HfVCl$_6$ (P$\bar{3}$1c, #163); ML-HSE06 hybrid DFT; predicted lowest direct bandgap 3.26 eV
CuCo$_4$AlS$_8$ (Pmmn, #59); ML-r2SCAN meta-GGA; refractive index (RI) 3.84
LiTiF$_6$ (P$\bar{1}$, #2); ML-r2SCAN meta-GGA; highest LO phonon frequency at Γ 742 cm^-1
Y2CuGe2 (C2/m); ML-r2SCAN meta-GGA; P(E$_F$) 6 %
GaPO$_4$(01$\bar{1}$2) (berlinite type) covered by K(110); ML-r²SCAN+rVV10; metal–substrate distance 1.33 Å
Ca2Ti2Al18B2P3O43 (P-1); ML-r2SCAN meta-GGA; sum of infrared (IR) band intensities 38513 km/mol
AgCo$_2$AlTe$_4$ (I$\bar{4}$, #82); ML-HSE06+D3; average volume per atom 26.4 A^3/atom
Na$_3$MoO$_4$Cl (P4/nmm, #129); ML-r²SCAN with spin–orbit coupling; r2SCAN band gap with spin-orbit coupling 4.84 eV
KCo(CN)$_3$ (C2/m, #12); ML-r2SCAN meta-GGA; energy offset ΔE to the next same-spin valence band 0.023 eV
La$_2$RhSi$_3$ (P6/mmm, #191); ML-r2SCAN meta-GGA; ω$_p$,max 2.86 eV
Ni$_9$ZnSn$_2$ (P4/mmm, #123); ML-r2SCAN meta-GGA; plasma frequency along the direction where it is lowest 2.58 eV
SrMg9Pt2 (I41/amd); ML-r2SCAN meta-GGA; interband ε$_2$ at 1 eV 42.5
Y$_2$ZrS$_5$ (Pnma, #62); ML-r2SCAN meta-GGA; Frohlich constant for electrons 1.14
TiNiCa (I4mm, #107); ML-r2SCAN meta-GGA; solar absorptance of an opaque sample 47.2 %
Zr$_3$Fe$_2$Pt (Ima2, #46); ML-r2SCAN meta-GGA; interband ε$_2$ at 1.25 eV 35.0
MnPtIrIn (F$\bar{4}$3m, #216); ML-r2SCAN meta-GGA; 700–1350 nm absorption cross section per volume of a sphere in water in the small-particle limit 6.06 μm²/μm³